Estimated by a model fitted to DFT

ML-predicted HSE06 gives a Hf interstitial beside substitutional Sn on the Hf sublattice in monoclinic HfO2 a binding energy for Sn_Hf(-2) + Hf_i(+1) → Sn_Hf–Hf_i(-1) of 1.71 eV. estimated HSE06 predicts that lanthanum replacing a tin atom next to substitutional sodium on the tin sublattice in rutile SnO2 (P42/mnm) has an energy released by the reaction La_Sn(0) + Na_Sn(0) → La_Sn–Na_Sn(0) of 1.86 eV.